Zn2SnGeN4 (Pmn21, #31) was studied in ML-r²SCAN shifted to the HSE06 gap, where its birefringence at a wavelength of 589 nm equals 0.07.

Within ML-r²SCAN+rVV10, Zr3P4H3O13F7 (Cc) is found to have a specific heat capacity at constant volume cV (T = 298 K) of 0.66 kJ/(kg K).

Within ML-r²SCAN + SOC, Ca5TeSe4 (I4/m, #87) is found to have a VB spin-splitting coefficient α of 0.000 eV Å.

Within ML-r2SCAN, Pt5GeAl4 (P4/mmm, #123) is found to have a smallest principal Drude plasma energy ħω_p of 5.1 eV.